Hf2AlZn2Fe2Ru6 (No. 147) / ML-r2SCAN (remark: without LO-TO splitting) / highest Γ-point phonon frequency: 293 cm⁻¹
Pt2Te3/Ge (100) Schottky contact / ML-r2SCAN with HSE06 band edges (remark: this method failed a lab check) / n-type SBH: 0.67 eV
C24H34Br2O2Mn2 (No. 10) / ML-r2SCAN+rVV10 / me*: 8.5 mₑ
PdRu on an a-HfSiO4 substrate, interfacial oxygen 7 nm⁻² / ML-r2SCAN (remark: a learned potential made the glass; this method failed a lab check) / EWF: 6.16 eV
Y3Cr2As6 (No. 12) / ML-r2SCAN / formation energy from the elements: -0.99 eV per atom
Au(001) on GaN(10−10) (wurtzite structure) / ML-r2SCAN+rVV10 (remark: this method failed a lab check) / separation work: 1.66 J/m^2
amorphous W74La26 oxide / ML-r2SCAN (remark: a learned potential made the glass) / static relative permittivity: 11.9
C2H6Li3O8P (No. 2) / ML-r2SCAN+rVV10 / formation energy from the elements: -1.56 eV per atom
In0.3125Ga0.6875As0.3125Sb0.6875/GaAs0.0625Sb0.9375 on GaSb(110) / ML-HSE06+SOC (remark: this method failed a lab check) / valence band offset ΔEv (positive if lower in GaAs0.0625Sb0.9375): -0.10 eV
Ca3Al2As4 (No. 15), selenium incorporated on the arsenic sublattice, optimal growth conditions for forming the defect / ML-r2SCAN with HSE06 band edges (remark: further charges may be stable) / formation energy for EF in the middle of the band gap: 1.04 eV
SrMnN3 (No. 12) / ML-HSE06 / ion-clamped dielectric constant: 7.26
La2O3–TiO2–SiO2 glass (29.9 mol% La2O3, 40.3 mol% TiO2, 29.9 mol% SiO2) / ML-r2SCAN (remark: a learned potential made the glass) / static relative permittivity: 19.1
AuGa2 on α-Ga2O3(0001) / ML-r2SCAN / interfacial energy per unit area (γ_int): 1.01 J/m^2
Gd2CuTe4S2O17 (No. 12) / ML-r2SCAN / estimated band gap: 1.61 eV
GaN channel with an a-Y0.6Ti0.4O1.7 dielectric / ML-r2SCAN with hybrid band edges (remark: a learned potential made the glass; this method failed a lab check) / conduction band discontinuity (Y0.6Ti0.4O1.7 relative to GaN): 1.19 eV
Re3B/InGaP2 (110) Schottky contact / ML-r2SCAN / interfacial energy per unit area (γ_int): 1.56 J/m^2
CuFeF2 (No. 194), sulfur incorporated on the fluorine sublattice / ML-HSE06 (remark: further charges may be stable) / (0/-1) level relative to the valence band maximum: 0.89 eV
Sr2Ga2S5 (P-3m1) / ML-GW (G0W0@r2SCAN) / estimated band gap: 1.94 eV
amorphous Sc0.9Ti0.1O1.55 on monolayer MoS2 / ML-r2SCAN with hybrid band edges (remark: a learned potential made the glass; this method failed a lab check) / conduction band discontinuity (Sc0.9Ti0.1O1.55 relative to MoS2): 2.49 eV
SrBi2O4 (100) [C2/m] covered by LiH (100) [Fm-3m] / ML-r2SCAN+rVV10 with HSE06 band edges / valence band offset ΔEv (positive if lower in SrBi2O4): 0.92 eV
BeCd2Ga6O6 (No. 164) / ML-r2SCAN+U / bare plasma frequency ωpl: 3.30 eV
Ta2Nb10Bi2PbW5 (No. 123) / ML-PBEsol / compression modulus: 128 GPa
Zr (P6/mmm), dilute Al solute / ML-r2SCAN / enthalpy of solution from the pure element: -0.75 eV
Li6Y(BO3)3 (P21/c) / ML-r2SCAN / electronic dielectric permittivity εel (r2SCAN meta-GGA): 2.72
(001) LaIn surface (No. 63) / an ML model of the study of adsorption in HSE06 (starting from r2SCAN's structures) / adsorption energy E_ads of OH calculated with the HSE06 hybrid functional: -1.89 eV
SiO2–Y2O3–Bi2O3–La2O3 glass (63 mol% SiO2, 29.5 mol% Y2O3, 4.8 mol% Bi2O3, 2.7 mol% La2O3) / ML-r2SCAN+rVV10 (remark: a learned potential made the glass) / density ρ: 4.41 g/cm3
(105) LiAg surface (No. 141) / ML-PBEsol / γ_surf: 0.78 J/m^2
NdAl3O6 (No. 7) / ML-r2SCAN / compression modulus: 185 GPa
Ba7La4BiSb8Pt (P2/m) / ML-G0W0 with spin-orbit coupling / estimated band gap: 0.57 eV
Sr2BiAs2 (Cmmm) / ML-r2SCAN+rVV10 / formation energy from the elements: -0.95 eV per atom
ordered CdSe0.5S0.5 (No. 156), hydrogen interstitial / ML-DD-RSH-CAM (remark: further charges may be stable) / (+1/0) level relative to the valence band maximum: 2.22 eV
(100) LuGaF6 surface (No. 62), from the bulk band edges / ML-r2SCAN / valence band maximum below the vacuum level: 10.85 eV